These calculated values have been blurred a little, so none is exact.

Entry for diffusion of interstitial Be in disilicon dinitride oxide (No. 36, orthorhombic, 2+ charge state): approximate r2SCAN activation barrier for migration along the (1 0 0) plane (upper bound) = 2.36 eV.
The three-dimensional diffusion barrier (upper limit) that approximate r2SCAN assigns to diffusion of Zr-site Sc via Zr vacancies in zirconium(IV) oxide (No. 14, monoclinic, 5- charge state) (remark: The guest and the vacancy have formal charges of one sign, so they may repel, and be kept together only by the definition) is 2.87 eV.
The approximate r2SCAN prediction for the three-dimensional diffusion barrier (upper limit) of diffusion of interstitial Fe in yttrium(III) fluoride (No. 62, orthorhombic, 3+ charge state, unpaired electrons: 5) is 2.6 eV.
The approximate r2SCAN number for the three-dimensional diffusion barrier (upper limit) of B migration by the interstitial mechanism in YOF (R-3m, rhombohedral, charge -1) (remark: At the lowest form the closed shell isn't the lowest electronic state) is 2.39 eV.
If you need the three-dimensional diffusion barrier (upper limit) for Zr migration by the interstitial mechanism in BeO (P63mc, wurtzite, charge +2) (remark: If the spin changes on the way, to 2 unpaired electrons, the barrier in r2SCAN could be as low as 1.98 eV), approximate r2SCAN gives about 2.3 eV.
For a system consisting of diffusion of interstitial H in disilicon dinitride oxide (No. 36, orthorhombic, 1+ charge state), the approximate r2SCAN three-dimensional diffusion barrier (upper limit) is 1.8 eV.
We report the approximate r2SCAN three-dimensional diffusion barrier (upper limit) for diffusion of interstitial Ar in germanium(IV) oxide (No. 136, rutile, neutral charge state) as about 1.54 eV.
Entry for diffusion of interstitial Hf in zirconium(IV) silicate (No. 141, zircon-type, 2+ charge state) (remark: In r2SCAN a form with the displaced host atom further from the guest, or the host further rearranged, lies up to 0.1 eV below the lowest compact form): approximate r2SCAN three-dimensional diffusion barrier (upper limit) = about 2.0 eV.
The approximate r2SCAN data give the three-dimensional diffusion barrier (upper limit) for diffusion of interstitial N in tungsten(IV) selenide (No. 194, bulk 2H, 1- charge state) as 3.78 eV.
System: diffusion of Ge-site Hf via Ge vacancies in germanium(IV) oxide (No. 136, rutile, 4- charge state); functional: approximate r2SCAN; three-dimensional diffusion barrier (upper limit): about 3.92 eV.
The three-dimensional diffusion barrier (upper limit) obtained with approximate r2SCAN for diffusion of interstitial H in trisilicon tetranitride (No. 176, β-phase, 1+ charge state) is 1.69 eV.
We report the approximate r2SCAN three-dimensional diffusion barrier (upper limit) for diffusion of interstitial Pd in ordered In0.5Ga0.5As (No. 115, ordered zinc-blende, neutral charge state) as about 0.3 eV.
The approximate r2SCAN number for the activation barrier for migration along the (0 1 0) plane (upper bound) of diffusion of interstitial Au in ordered Hf0.5Zr0.5O2 (No. 7, ordered ferroelectric, 1- charge state) (remark: In r2SCAN a form with the displaced host atom further from the guest, or the host further rearranged, lies up to 0.1 eV below the lowest compact form) is about 1.1 eV.
